# Machine-learning estimates for known or invented materials (not first-principles results)

Q: What does ML-DFT (r2SCAN) give for crystalline Ti3AlC4 on amorphous HfO2 with 4.5 O/nm² between them (remark: a learned potential made the glass; this method failed a lab check)?
A: The effective workfunction Φ_eff is 3.6 eV.

Q: What does ML-HSE06 + SOC give for the junction between Ga₀.₅In₀.₅As and GaSb₀.₄₃₇₅As₀.₅₆₂₅, strained to GaAs₀.₈₁₂₅Sb₀.₁₈₇₅ (001) (remark: this method failed a lab check)?
A: The conduction band lineup (GaAs₀.₅₆₂₅Sb₀.₄₃₇₅ measured from In₀.₅Ga₀.₅As) is 0.5 eV.

Q: What does ML-r2SCAN+rVV10 give for amorphous Si23Ge12Te65 (remark: a learned potential made the glass)?
A: The tensile modulus is 18 GPa.

Task: estimate the ML-RPBE result for Sr₂BiTe(001) [Cmcm].
Answer: RPBE ΔE_ads(*C) 4.3 eV